Values estimated by a neural network for real and hypothetical materials (not first-principles results):

compound & symmetry & functional & result \\
\hline
Sr₆PoSe₅ & C2/m & ML-r2SCAN+rVV10 & estimated VBM–CBM gap 2.3 eV \\
Pd(111)/rutile-type GeO₂(100) stack & - & ML-r2SCAN+rVV10 with HSE06 band edges & n-SBH 0.0 eV \\